Formula & Symmetry & Functional & Elastic stiffness C12 [GPa] \\
\hline
tetragonal Au2Sn4V3O16 & No. 130 & ML-DFT (r2SCAN) & 118 \\
orthorhombic Re3Al2SrBa2N10 & No. 62 & ML-DFT (r2SCAN) & 67 \\
CaCd7Al8As8S8 & R3m & ML-r2SCAN+rVV10 & 44 \\
hexagonal Mo5Nd12C15 & No. 189 & ML-DFT (r2SCAN) & 75 \\